Estimated by a model fitted to DFT

ThTe(110) with a La2BiO2(103) overlayer
functional: estimated r²SCAN+rVV10
interface separation energy: 1.28 J/m2

P63/mmc Ti2InN(0001) on P4/mmm MnPt(001)
functional: estimated r²SCAN+rVV10
interface separation energy: 4.29 J/m2

Fd-3m LaRu2(111) on P6/mmm ThNi2(10-11)
functional: estimated r²SCAN+rVV10
interface separation energy: 2.75 J/m2

Co2MnGe(100) with a BaNb4O6(100) overlayer
functional: estimated r²SCAN+rVV10
interface separation energy: 3.97 J/m2

Rh(111) with a LiPb(11-20) overlayer
functional: estimated r²SCAN+rVV10
interface separation energy: 2.59 J/m2

BiOCl(001) with a Pd7Se2(10-1) overlayer
functional: estimated r²SCAN+rVV10
remark: this method failed a lab check: work of separation
interface separation energy: 0.58 J/m2

BaPdS2(110) with an Al(111) overlayer
functional: estimated r²SCAN+rVV10
remark: this method failed a lab check: work of separation
interface separation energy: 0.7 J/m2

P63/m Ti3Se4(10-10) on Cmc21 Sr2Nb2O7(010)
functional: estimated r²SCAN+rVV10
remark: this method failed a lab check: work of separation
interface separation energy: 1.25 J/m2